Machine-learning estimates, not calculations

We ran ML-estimated HSE06 on an extra, interstitial Cu atom next to a Na atom at an interstitial site in diamond cubic Si (Fd-3m) (remark: shallow levels aren't counted) and found that its transition level above valence band (+2/+1) is 0.63 eV.

When W on Al's site next to Zn on Al's site in α-Al2O3 (R-3c) is calculated with estimated HSE06 (remark: shallow levels aren't counted), the location of ε(+1/0) above the valence band edge is 3.89 eV.

We ran ML-predicted HSE06 on the Lu_Ge-P_O pair in quartz-type GeO2 (remark: shallow levels aren't counted) and found that its ε(0/-1) referenced to the valence band edge is 3.77 eV.

When a nearest-neighbor pair of silicon on the oxygen site and substitutional nitrogen on the oxygen sublattice in monoclinic HfO2 is calculated with ML-HSE06 (remark: shallow levels aren't counted), the thermodynamic charge transition level (+5/+3) from the valence band is 2.17 eV.

We ran ML-estimated HSE06 on a complex of a single Ag atom replacing C and As on the Si sublattice at nearest-neighbour separation in 4H-SiC (remark: shallow levels aren't counted) and found that its +1/0 thermodynamic level (from VBM) is 0.92 eV.

We ran surrogate HSE06 on the Se-on-O substitution in the first coordination shell of an empty Ga lattice site in InGaZnO4 (P2/m) (an ordered alloy) (remark: shallow levels aren't counted) and found that its E(+3/+1) − E_VBM is 1.08 eV.

When the C_Si-Te_O pair in α-quartz SiO2 is calculated with ML-HSE06 (remark: shallow levels aren't counted), the transition level for 0/-2 relative to the VBM is 7.03 eV.

We ran ML-predicted HSE06 on Re on In's site next to S on O's site in bixbyite In2O3 (remark: shallow levels aren't counted) and found that its E(+3/+2) − E_VBM is 1.75 eV.

We ran ML-HSE06 on the Cd_Y-O_i complex in bixbyite Y2O3 (remark: shallow levels aren't counted) and found that its ε(-1/-3) above the valence band maximum is 2.42 eV.

We ran ML-predicted HSE06 on a complex of gallium replacing an oxygen atom and tin replacing a hafnium atom in hafnon, HfSiO4 (remark: shallow levels aren't counted) and found that its position of the -2/-3 level above the VBM is 5.81 eV.

When a N atom occupying a Ge site paired with a Ni_i interstitial in germanium is calculated with ML-predicted HSE06 (remark: shallow levels aren't counted), the transition level for +1/-1 relative to the VBM is 0.15 eV.

When a vacancy on the In site paired with an extra, interstitial Li atom in zinc-blende InP is calculated with surrogate HSE06 (remark: shallow levels aren't counted), the ε(0/-1) above the valence band maximum is 0.28 eV.

When the Sb-on-C substitution and the C interstitial side by side in diamond is calculated with surrogate HSE06 (remark: shallow levels aren't counted), the position of the 0/-1 level above the VBM is 4.06 eV.

When the nearest-neighbour configuration of Zr substituting for Si and the Al-on-Si substitution in β-Si3N4 is calculated with ML-predicted HSE06 (remark: shallow levels aren't counted), the ε(0/-1) referenced to the valence band edge is 0.69 eV.

We ran surrogate HSE06 on N on B's site next to interstitial Co in cubic BN (remark: shallow levels aren't counted) and found that its +1/0 level relative to the VBM is 3.68 eV.

We ran ML-predicted HSE06 on the Cl_O substitutional defect and In occupying one Zr site on neighbouring sites in monoclinic ZrO2 (remark: shallow levels aren't counted) and found that its position of the -1/-2 level above the VBM is 4.99 eV.

We ran ML-estimated HSE06 on the Zn_Ga-Fe_i pair in wurtzite GaN (remark: shallow levels aren't counted) and found that its transition level above valence band (+1/0) is 1.54 eV.

When Br at an O site next to Ni at a Cu site in cuprite Cu2O is calculated with ML-HSE06 (remark: shallow levels aren't counted), the +1/0 charge-state transition energy above the VBM is 0.77 eV.

We ran surrogate HSE06 on substitutional niobium on the titanium sublattice next to rhenium replacing a titanium atom in tetragonal SrTiO3 (remark: shallow levels aren't counted) and found that its transition level above valence band (+4/+3) is 2.07 eV.

We ran ML-predicted HSE06 on Nb at a site normally held by Zn in the first coordination shell of a single Hf atom replacing Zn in wurtzite ZnO (remark: shallow levels aren't counted) and found that its thermodynamic +5/+4 level above the valence band is 0.95 eV.

When the first-neighbour pair formed by the P-on-O substitution and the Na interstitial in bixbyite Sc2O3 is calculated with estimated HSE06 (remark: shallow levels aren't counted), the thermodynamic +8/+6 level above the valence band is 0.82 eV.

When substitutional N on the O site next to one H atom in an interstitial position in wurtzite BeO (P63mc) is calculated with surrogate HSE06 (remark: shallow levels aren't counted), the thermodynamic charge transition level (0/-2) from the valence band is 7.39 eV.

We ran estimated HSE06 on the Se_N-Co_i pair in wurtzite AlN (remark: shallow levels aren't counted) and found that its +2/+1 ionization level above the VBM is 3.79 eV.

We ran ML-predicted HSE06 on the nearest-neighbour configuration of one Zn atom in place of a host Ga atom and the Ge_Ga substitutional defect in β-Ga2O3 (C2/m) (remark: shallow levels aren't counted) and found that its ε(+1/0) above the valence band maximum is 0.61 eV.

We ran ML-HSE06 on a Re atom occupying a B site beside an Ag_B substitution in zinc-blende BAs (remark: shallow levels aren't counted) and found that its transition level above valence band (+1/0) is 0.48 eV.

We ran ML-estimated HSE06 on Ga on Zn's site next to interstitial Fe in zinc-blende ZnSe (remark: shallow levels aren't counted) and found that its energy of the +2/+1 transition above the valence band top is 1.15 eV.

When Ca on W's site next to Ge on W's site in bulk 2H-WS2 is calculated with estimated HSE06 (remark: shallow levels aren't counted), the thermodynamic 0/-1 level above the valence band is 0.32 eV.

We ran ML-predicted HSE06 on Zn substituting for Zr and substitutional F on the O site side by side in HfZrO4 (Pc) (an ordered alloy) (remark: shallow levels aren't counted) and found that its ε(-1/-3) above the valence band maximum is 5.25 eV.